Estimates, from a fitted model

# ML-estimated volume modulus [gigapascals]
Hf4Co2O, 170
GdNi3B, 150
Na2Ca0.8Nd0.2P4O12, 50
Ti2.85Ru0.15Al1.1C1.8, 160
Mg2FeCo2AuF13, 75
TiSO4, 34
Ho0.44Tm0.56, 43
Zn0.89Fe0.11Se, 61
ZrTaNb, 140
TlHgZrF7, 38
HfTe0.29S1.71, 38
Ge3W2, 200
Zn3Ge2, 69
Ca4Ta2Al2Tl2O15, 160
Ni0.98Ga0.02, 190
CaCd7O12, 120
Ga0.9866Ta0.2934Nb0.7Cr0.01In0.01O4, 200
ErIO4, 80
Cl3O, 7.1
Ba2P6O17, 46
Ba2MnO2Br2, 44
Y10NiSi3, 61
GaCaO2, 100
Ru2N, 310
Er0.75Ca4.25Ni4, 43
CuInTe1.99O0.01, 42
Fe2.3Ti0.7O4, 160
hexagonal Sr3V2Se7 (P63, no. 173), 41
Zr6Se, 100
monoclinic Mg2N6 (P21/c, no. 14), 41
Na2CuO2, 64
CaMg0.62Zn1.38N2, 120